SrSiO3 (11-1) [C2/c] on NiCl2 (0001) [R-3m] | ML-r2SCAN+rVV10 with HSE06 band edges | valence band offset Ev(SrSiO3) − Ev(NiCl2) 0.09 eV
LiBr (110) [Fm-3m] on RbTmO2 (10-14) [R-3m] | ML-r2SCAN+rVV10 with HSE06 band edges (remark: 4f levels left out) | valence band offset Ev(LiBr) − Ev(RbTmO2) -0.90 eV
LiF (100) [Fm-3m] on Gd2O3 (110) [Ia-3] | ML-r2SCAN+rVV10 with HSE06 band edges (remark: 4f levels left out) | valence band offset Ev(LiF) − Ev(Gd2O3) -3.41 eV
BeO (10-10) [P6_3mc] on CaMg2N2 (0001) [P-3m1] | ML-r2SCAN+rVV10 with HSE06 band edges | valence band offset Ev(BeO) − Ev(CaMg2N2) -4.09 eV
P-6m2 GaSe(0001) on P-3m1 HfS2(0001) | ML-r2SCAN+rVV10 with HSE06 band edges | valence band offset Ev(GaSe) − Ev(HfS2) 1.33 eV
AgAlTe2 (110) [I-42d] on Dy2O3 (110) [Ia-3] | ML-r2SCAN+rVV10 with HSE06 band edges (remark: 4f levels left out) | valence band offset Ev(AgAlTe2) − Ev(Dy2O3) 2.48 eV
Cu2ZnSnSe4 (100) [I-4] on AlGaAs2 (001) [P-4m2] [zincblende (100)] | ML-r2SCAN+rVV10 with HSE06 band edges | valence band offset Ev(Cu2ZnSnSe4) − Ev(AlGaAs2) -0.30 eV
Li2CeP2 (0001) [P-3m1] on CaF2 (111) [Fm-3m] | ML-r2SCAN+rVV10 with HSE06 band edges | valence band offset Ev(Li2CeP2) − Ev(CaF2) 5.74 eV
HoN (100) [Fm-3m] on K2PdCl4 (201) [P4/mmm] | ML-r2SCAN+rVV10 with HSE06 band edges (remark: 4f levels left out) | valence band offset Ev(HoN) − Ev(K2PdCl4) 2.32 eV
La2O3 (0001) [P-3m1] on HfZrO4 (110) [P-1] [baddeleyite (110)] | ML-r2SCAN+rVV10 with HSE06 band edges | valence band offset Ev(La2O3) − Ev(HfZrO4) 0.21 eV
P63/mmc K3Sb(10-11) on Fm-3m BaO(100) | ML-r2SCAN+rVV10 with HSE06 band edges | valence band offset Ev(K3Sb) − Ev(BaO) 1.83 eV
NaBr (100) [Fm-3m] on AlGaN2 (110) [Pmc2_1] [wurtzite (10-10)], lattice match 2 | ML-r2SCAN+rVV10 with HSE06 band edges | valence band offset Ev(NaBr) − Ev(AlGaN2) -1.08 eV
MgO (100) [Fm-3m] on In2O3 (100) [Ia-3] | ML-r2SCAN+rVV10 with HSE06 band edges | valence band offset Ev(MgO) − Ev(In2O3) 0.37 eV
KBr (100) [Fm-3m] on LaOF (101) [P4/nmm] | ML-r2SCAN+rVV10 with HSE06 band edges | valence band offset Ev(KBr) − Ev(LaOF) -0.21 eV
CaSc2O4 (001) [Pnma] on Rb2O (110) [Fm-3m] | ML-r2SCAN+rVV10 with HSE06 band edges | valence band offset Ev(CaSc2O4) − Ev(Rb2O) -1.52 eV
RbHoSe2 (10-14) [R-3m] on BAs (111)B [F-43m] | ML-r2SCAN+rVV10 with HSE06 band edges (remark: 4f levels left out) | valence band offset Ev(RbHoSe2) − Ev(BAs) -1.41 eV
ZnTe (110) [F-43m] on BaF2 (111) [Fm-3m] | ML-r2SCAN+rVV10 with HSE06 band edges | valence band offset Ev(ZnTe) − Ev(BaF2) 4.80 eV
Na3As (10-11) [P6_3/mmc] on C (100) [Fd-3m] | ML-r2SCAN+rVV10 with HSE06 band edges | valence band offset Ev(Na3As) − Ev(C) 0.82 eV
Pnma SrH2(100) on R-3m AgScO2(01-12) | ML-r2SCAN+rVV10 with HSE06 band edges | valence band offset Ev(SrH2) − Ev(AgScO2) 0.03 eV
P63mc AlN(11-20) on C2/c LuNbO4(010) | ML-r2SCAN+rVV10 with HSE06 band edges | valence band offset Ev(AlN) − Ev(LuNbO4) 1.38 eV
R-3m Ge4As2Te7(0001) on P31c Si3N4(10-10) | ML-r2SCAN+rVV10 with HSE06 band edges | valence band offset Ev(Ge4As2Te7) − Ev(Si3N4) 1.80 eV
Li3N (11-20) [P6/mmm] on CaO2 (001) [I4/mmm] | ML-r2SCAN+rVV10 with HSE06 band edges | valence band offset Ev(Li3N) − Ev(CaO2) 2.78 eV
Mg2Ge (111) [Fm-3m] on Cu2O (111) [Pn-3m], lattice match 2 | ML-r2SCAN+rVV10 with HSE06 band edges | valence band offset Ev(Mg2Ge) − Ev(Cu2O) 1.05 eV
F-43m GaSb(110) on C2/m Ga2O3(100) | ML-r2SCAN+rVV10 with HSE06 band edges | valence band offset Ev(GaSb) − Ev(Ga2O3) 3.29 eV